According to an ML model of the study of adsorption in HSE06+D4 (starting from r²SCAN's structures), a (211) slab of terbium tantalum germanide (Tb2TaGe2) (space group P4/mbm) has an adsorption energy of S by HSE06+D4 of -3.71 eV.

At the ML model of the study of adsorption in HSE06+D4 (starting from r²SCAN's structures) level, SbSe (0001) (space group P-3m1) shows an adsorption energy of O by HSE06+D4 of 2.22 eV.